Surrogate-model predictions

polar orthorhombic HfO2, Ta on the Hf site paired with Ti replacing a Hf atom
functional: ML-estimated HSE06
binding energy associated with Ta_Hf(-1) + Ti_Hf(-1) → Ta_Hf–Ti_Hf(-2): 0.12 eV

low quartz (SiO2), Ca-on-Si substitution and the Ga-on-Si substitution side by side
functional: ML-HSE06
binding energy for Ca_Si(0) + Ga_Si(-1) → Ca_Si–Ga_Si(-1): 1.05 eV

c-Si, interstitial Fe next to interstitial H
functional: ML-predicted HSE06
binding energy, neutral complex from neutral partners: 1.61 eV